Estimates, from a fitted model

TeBr2 datasheet
ML-estimated melting point (typ.): 497 K
triclinic AuTbBr6 [P-1, triclinic] displays an ML-estimated melting temperature of 680 K.